Crystal & Space group & Theory & Remark & Result \\
\hline
CuPdCe$_{2}$S$_{8}$ & P2/m & ML-r2SCAN & - & volume magnetization μ$_{0M}$ 0.021 T \\
Cs2TiTeO6 & Fm-3m & ML-HSE06 & - & estimated min. direct gap 3.30 eV \\
La$_{2}$Pd$_{6}$Sb$_{3}$ & P4/m & ML-r2SCAN & - & ε$_{2}$ at 3 eV excluding the intraband (Drude) term 10.8 \\
norrishite (K$_{0.5}$Li$_{0.5}$MnSi$_{2}$O$_{6}$) & - & ML-r2SCAN+U & - & spin wave (SW) bandwidth W$_{SW}$ 14.2 meV \\
La$_{2}$NiAu$_{4}$Ge$_{2}$ & I4/mmm & ML-r2SCAN & - & magnetization M 0.000 Bohr magnetons per atom \\
MgCrInS$_{4}$ & Imma & ML-r2SCAN & - & hydrostatic bulk modulus 79 GPa \\
Pt(001) bonded to WSi$_{2}$(110) & - & ML-r2SCAN+rVV10 & - & equilibrium interfacial distance d$_{0}$ 1.98 Å \\
Sr$_{4}$Cu$_{3}$Ga & Pmm2 & ML-r2SCAN & - & C$_{33}$ 39 GPa \\
Ti$_{4}$CrSn$_{3}$ & I4/mcm & ML-r2SCAN & - & logarithmic derivative of the magnetic moment with respect to volume 2.04 \\
Ta2W5 & I4/mmm & ML-r2SCAN & - & bandgap calculated with spin–orbit coupling (SOC) 0.00 eV \\
Ti5RhPt4 & P4/mmm & ML-r2SCAN & - & P-wave velocity V$_{P}$ 5.17 km/s \\
ZnPtCrO$_{3}$ & P3m1 & ML-r2SCAN+U & - & abs(P(E$_{F}$)) 3.7 % \\
Cs$_{3}$Tl$_{3}$SnBr$_{8}$ & R-3m & ML-r2SCAN+rVV10 shifted to the HSE06 gap & - & Abbe number V$_{d}$ 18.2 \\
strontium magnesium tungstate & P2$_{1}$/c & ML-r2SCAN shifted to the HSE06 gap & - & E$_{onset}$ (direct absorption, α = 1/μm) 4.77 eV \\
TiSb$_{2}$(112) on BeO(10-10) & - & ML-r2SCAN+rVV10 with HSE06 band edges & this method failed a lab check & E$_{F}$ − E$_{v}$ at the interface 4.48 eV \\
CdGa$_{2}$Sn$_{2}$ & P4/mbm & ML-r2SCAN & - & ε$_{2}$ at 0.5 eV excluding the intraband (Drude) term 197 \\